CaAg2Se2 (P-3m1) by ML-r²SCAN+rVV10 => widest phononic band gap 10 cm⁻¹
barite (BaSO4) by ML-r²SCAN => widest phononic band gap 351 cm⁻¹
Cu3B7O14 (Cc) by ML-r²SCAN+U => widest phononic band gap 29 cm⁻¹
Hg2NBr (P63/mmc) by ML-r²SCAN => widest phononic band gap 342 cm⁻¹
lithium yttrium scandium oxide Li4Y3Sc3O14 (P-1) by ML-r²SCAN => widest phononic band gap 148 cm⁻¹
FeVS4 (Pc) by ML-r²SCAN+U => widest phononic band gap 11 cm⁻¹
CuScOS (P4/nmm) by ML-r²SCAN => widest phononic band gap 15 cm⁻¹
Ti(SeO4)2 (R3) by ML-r²SCAN => widest phononic band gap 243 cm⁻¹